Machine-learning estimates for real and hypothetical materials

ML-r²SCAN run on Cu7Ta (Fm-3m) finished: room-temperature resistivity = 16 micro-ohm cm
ML-PBEsol run on Ca3Ga2Sb6ScY3 (C2/m) finished: room-temperature resistivity = 52 micro-ohm cm
ML-PBEsol + spin-orbit coupling run on BiLa12P3Se12Y4 (Cmmm) finished: room-temperature resistivity = 31 micro-ohm cm
ML-PBEsol + spin-orbit coupling run on NbTa2W3 (Cmmm) finished: room-temperature resistivity = 7 micro-ohm cm
ML-r²SCAN run on Co6Fe2La2Y11 (P-4m2) finished: room-temperature resistivity = 104 micro-ohm cm
ML-r²SCAN run on Sc5Ge2Te2 (Cmce) finished: room-temperature resistivity = 115 micro-ohm cm
ML-PBEsol + spin-orbit coupling run on La7W4Zn21 (P-1) finished: room-temperature resistivity = 162 micro-ohm cm
ML-r²SCAN run on In2Mg15Te4Tl3 (P222_1) finished: room-temperature resistivity = 49 micro-ohm cm
ML-r²SCAN run on AlSb (P63/mmc) finished: room-temperature resistivity = 33 micro-ohm cm
ML-r²SCAN run on η-NNi2Ti4 finished: room-temperature resistivity = 129 micro-ohm cm
ML-PBEsol run on KLaN2 (R-3m) finished: room-temperature resistivity = 66 micro-ohm cm
ML-r²SCAN run on InNPt4SbSc (Cm) finished: room-temperature resistivity = 37 micro-ohm cm
ML-r²SCAN run on Ge2ScZr (Cmc2_1) finished: room-temperature resistivity = 34 micro-ohm cm
ML-r²SCAN run on Lu3W (C2/m) finished: room-temperature resistivity = 78 micro-ohm cm
ML-PBEsol run on ZrCoP (R3) finished: room-temperature resistivity = 83 micro-ohm cm
ML-PBEsol + spin-orbit coupling run on Sc2NCl (R-3m) finished: room-temperature resistivity = 41 micro-ohm cm
ML-r²SCAN run on Co4Fe (I4/mmm) finished: room-temperature resistivity = 3.2 micro-ohm cm
ML-r²SCAN run on C4Hf2TaW (Pmmn) finished: room-temperature resistivity = 37 micro-ohm cm
ML-PBEsol + spin-orbit coupling run on CuTe2 (Fd-3m) finished: room-temperature resistivity = 40 micro-ohm cm
ML-r²SCAN run on Po3Pt4Te9 (Immm) finished: room-temperature resistivity = 63 micro-ohm cm
ML-r²SCAN run on Ba5S5Sc9Y6 (R3m) finished: room-temperature resistivity = 153 micro-ohm cm
ML-PBEsol run on Co2InNb (P6_3/mmc) finished: room-temperature resistivity = 105 micro-ohm cm
ML-r²SCAN run on As7Pd7Rh7Sc2Sn (P4/nmm) finished: room-temperature resistivity = 47 micro-ohm cm
ML-r²SCAN run on Ba2Bi4MgZn (I-4m2) finished: room-temperature resistivity = 47 micro-ohm cm
ML-r²SCAN run on BeSiTi (P-6m2) finished: room-temperature resistivity = 15 micro-ohm cm
ML-PBEsol run on Co2MnSb (Fm-3m) finished: room-temperature resistivity = 9 micro-ohm cm
ML-r²SCAN run on InN3Sc3Th3 (Cmcm) finished: room-temperature resistivity = 57 micro-ohm cm
ML-r²SCAN run on Hf5Ga3O (P63/mcm) finished: room-temperature resistivity = 106 micro-ohm cm
ML-r²SCAN run on CuFe8MgZr6 (Cmmm) finished: room-temperature resistivity = 39 micro-ohm cm
ML-PBEsol run on Cu2VW (Ibam) finished: room-temperature resistivity = 17 micro-ohm cm
ML-r²SCAN run on HfMn2Nb (I4/mmm) finished: room-temperature resistivity = 32 micro-ohm cm
ML-r²SCAN run on AgMg3Pt (Cmcm) finished: room-temperature resistivity = 7 micro-ohm cm